Surrogate-model predictions

cubic CsPbBr₃(110) deposited on AlSb(110) / ML-estimated r2SCAN+rVV10 / work of separation 0.48 J/m²
C2/m TaAs2(20-1) on Fm-3m TaN(100) / ML-estimated r2SCAN+rVV10 / work of separation 2.11 J/m²
HfSi₂(010) deposited on Ta₂N(10-10) / ML-estimated r2SCAN+rVV10 / work of separation 5.43 J/m²
DyH₂(110) deposited on Pd₂Si(10-10) / ML-estimated r2SCAN+rVV10 / work of separation 2.37 J/m²
hexagonal CdSe(11-20) deposited on cubic C(110) / ML-estimated r2SCAN+rVV10 / work of separation 1.21 J/m²
PaN(100) deposited on BaTiF₆(11-20) / ML-estimated r2SCAN+rVV10 (remark: this method failed a lab check: work of separation) / work of separation 1.33 J/m²
Ti(10-11) deposited on Bi(0001) / ML-estimated r2SCAN+rVV10 / work of separation 2.06 J/m²
FePt(100) deposited on CeO₂(110) / ML-estimated r2SCAN+rVV10 (remark: this method failed a lab check: work of separation) / work of separation 2.8 J/m²
Ta₃AlC₂(0001) deposited on Nb₄N₅(100) / ML-estimated r2SCAN+rVV10 / work of separation 3.78 J/m²
Pt₂Ge(10-11) deposited on Ag₃Sn(001) / ML-estimated r2SCAN+rVV10 / work of separation 2.23 J/m²
Au(001) bonded to rhombohedral perovskite-structured LaAlO₃(10−10) / ML-estimated r2SCAN+rVV10 (remark: this method failed a lab check: a work of adhesion's change between two substrates) / work of separation 0.83 J/m²
MgB₉N(0001) deposited on Tl₂O(0001) / ML-estimated r2SCAN+rVV10 / work of separation 0.48 J/m²
NbIr(100) deposited on ZrSiSe(001) / ML-estimated r2SCAN+rVV10 / work of separation 2.13 J/m²
NbSe₂(0001) deposited on Li₂PdO₂(011) / ML-estimated r2SCAN+rVV10 (remark: this method failed a lab check: work of separation) / work of separation 0.52 J/m²
LaPt₂(100) deposited on Pd₁₃Te₃(100) / ML-estimated r2SCAN+rVV10 / work of separation 3.41 J/m²
InAs(110) deposited on t-ZrO₂(100) / ML-estimated r2SCAN+rVV10 / work of separation 0.73 J/m²
ZrTe(10-11) deposited on Li₂Se(111) / ML-estimated r2SCAN+rVV10 (remark: this method failed a lab check: work of separation) / work of separation 0.68 J/m²
Ti₂AlC(0001) deposited on YIr₂(110) / ML-estimated r2SCAN+rVV10 / work of separation 4.87 J/m²
Pd₄S(100) deposited on InGaO₃(0001) / ML-estimated r2SCAN+rVV10 (remark: this method failed a lab check: work of separation) / work of separation 1.5 J/m²
Cmmm Nb5B6(010) on Pnma PbCl2(001) / ML-estimated r2SCAN+rVV10 (remark: this method failed a lab check: work of separation) / work of separation 1.63 J/m²
P63/mcm Hf5Ge3(10-10) on P63/mmc Ru(10-11) / ML-estimated r2SCAN+rVV10 / work of separation 5.22 J/m²
CsPbCl₃(110) deposited on ZnAl₂O₄(110) / ML-estimated r2SCAN+rVV10 / work of separation 0.75 J/m²
β-Co(110) deposited on OsSb₂(010) / ML-estimated r2SCAN+rVV10 (remark: this method failed a lab check: work of separation) / work of separation 2.15 J/m²
Fm-3m HoTe(100) on Pm-3m ScF3(110) / ML-estimated r2SCAN+rVV10 (remark: this method failed a lab check: work of separation) / work of separation 0.78 J/m²